Estimates, from a fitted model

# ML-estimated work function [eV]; ML-estimated highest phonon frequency [cm⁻¹]; ML-estimated thermal conductivity [W/(m K)]; ML-estimated atomic volume [Å³/atom]; ML-estimated melting point [K]
ZrS1.02Se0.98 5.30 318 6.6 24 1554
Ta0.8Nb0.2 4.26 193 49 18.0 2968
Cs3Nb2Br11 4.48 246 0.48 34 867
TbSc3Ge3 3.62 290 2.1 21 1890
SrIn4 3.60 152 17 28 822
BrV4Se8 5.09 345 1.3 22 1158
Sc0.82Lu0.18GaSn 4.14 240 20 21 1251
NbCo 4.45 285 16 14.1 1719
K2CuBr4 5.40 248 1.0 32 662
Al0.18Ga0.82Sb 4.68 323 13 29 981
NaY2As2 2.53 238 9 24 1914
Bi6I7 [No. 12] 4.99 128 0.71 40 623
Y3CuSnS7 4.85 404 1.1 21 1473
CrVSe4 5.15 325 2.6 19.9 1250
Na6Yb3As5 2.79 213 2.1 24 1294
FeCd 4.05 219 28 16.2 1173